Machine-learning estimates, not calculations

ML-r²SCAN+rVV10 run on Zn2SnO4 (010) [spinel (110)] on CsICl2 (10-11) finished: work per unit area to separate the interface into two free surfaces = 1 J m⁻²
ML-r²SCAN+rVV10 run on cubic CdS (110) on BaZnO2 (01-12) finished: work per unit area to separate the interface into two free surfaces = 1.17 J m⁻²
ML-r²SCAN+rVV10 run on KPrTe2 (0001) on TlI (010) finished: work per unit area to separate the interface into two free surfaces = 0.3 J m⁻²
ML-r²SCAN+rVV10 run on hexagonal NbN (10-10) on ThO2 (110) (remark: this method failed a lab check: work of separation) finished: work per unit area to separate the interface into two free surfaces = 0.92 J m⁻²
ML-r²SCAN+rVV10 run on SrGa4 (112) on β-Co (100) finished: work per unit area to separate the interface into two free surfaces = 2.71 J m⁻²
ML-r²SCAN+rVV10 run on Zr2Ni (110) on BaI2 (001) (remark: this method failed a lab check: work of separation) finished: work per unit area to separate the interface into two free surfaces = 1.03 J m⁻²
ML-r²SCAN+rVV10 run on F-43m GaN(110) on F-43m ZnTe(100) finished: work per unit area to separate the interface into two free surfaces = 1.06 J m⁻²
ML-r²SCAN+rVV10 run on I-42d CuAlS2(110) on P63/mmc LaSeF(0001) finished: work per unit area to separate the interface into two free surfaces = 1.05 J m⁻²
ML-r²SCAN+rVV10 run on CuAu (101) on Hf2Si (001) finished: work per unit area to separate the interface into two free surfaces = 3.74 J m⁻²
ML-r²SCAN+rVV10 run on TbTe (100) on Ge (110) (remark: this method failed a lab check: work of separation) finished: work per unit area to separate the interface into two free surfaces = 1.18 J m⁻²
ML-r²SCAN+rVV10 run on I4/mcm Ta2Si(112) on Fm-3m Pt(111) finished: work per unit area to separate the interface into two free surfaces = 5.14 J m⁻²
ML-r²SCAN+rVV10 run on Cu2SnS3 (010) on Sr2B2O5 (001) finished: work per unit area to separate the interface into two free surfaces = 1.05 J m⁻²
ML-r²SCAN+rVV10 run on CuAu (101)–rock salt-structured ZrC (110) interface (remark: this method has passed no lab check, and failed one on pairs that react) finished: reversible work per unit area to separate the interface into two free surfaces = 3.49 J m⁻²
ML-r²SCAN+rVV10 run on Pm-3n Nb3Au(110) on R-3c LaAlO3(10-14) (remark: this method failed a lab check: work of separation) finished: work per unit area to separate the interface into two free surfaces = 2.13 J m⁻²
ML-r²SCAN+rVV10 run on P63/mmc Os(0001) on P42/mnm CrO2(110) finished: work per unit area to separate the interface into two free surfaces = 1.79 J m⁻²
ML-r²SCAN+rVV10 run on Cr3C2 (100) on Li (100) finished: work per unit area to separate the interface into two free surfaces = 2.45 J m⁻²